Surrogate-model predictions

Ti₃AlC(100) on a WSe₂(0001) substrate | surrogate r2SCAN+rVV10 (remark: this method failed a lab check: work of separation) | ideal work of separation: 0.91 J/m^2
Ag(110) on an AlTi₄N₃(0001) substrate | surrogate r2SCAN+rVV10 | ideal work of separation: 2.99 J/m^2
P-6m2 ZrTe(10-10) on Pm-3m LaCd(110) | surrogate r2SCAN+rVV10 | ideal work of separation: 1.44 J/m^2
F-43m CuI(100) on P4/nmm BaHfN2(001) | surrogate r2SCAN+rVV10 | ideal work of separation: 1.1 J/m^2
interface between Pt₃Sn(111) and BeAl₂O₄(101) | surrogate r2SCAN+rVV10 (remark: this method failed a lab check: a work of adhesion's change between two substrates) | ideal work of separation: 1.31 J/m^2
I4/mmm Ba2SnO4(001) on Fm-3m Ba2MgWO6(100) | surrogate r2SCAN+rVV10 | ideal work of separation: 2.55 J/m^2
interface between Sr(111) and MoN-ended MoN(112̄0) | surrogate r2SCAN+rVV10 (remark: this method has passed no lab check, and failed one on pairs that react) | ideal work of separation: 1.98 J/m^2
V₂GaC(0001) on a CuInS₂(110) substrate | surrogate r2SCAN+rVV10 (remark: this method failed a lab check: work of separation) | ideal work of separation: 3.1 J/m^2
P212121 BaGeO3(001) on P21/c ZrO2(110) | surrogate r2SCAN+rVV10 | ideal work of separation: 1.27 J/m^2
Ba₂ZnAs₂(010) on a KLaTe₂(101̄4) substrate | surrogate r2SCAN+rVV10 | ideal work of separation: 0.71 J/m^2
Pm-3m YB6(110) on F-43m LiZnP(110) | surrogate r2SCAN+rVV10 (remark: this method failed a lab check: work of separation) | ideal work of separation: 1.7 J/m^2
PtTe₂(0001) on a Co₂FeAl(110) substrate | surrogate r2SCAN+rVV10 | ideal work of separation: 1.67 J/m^2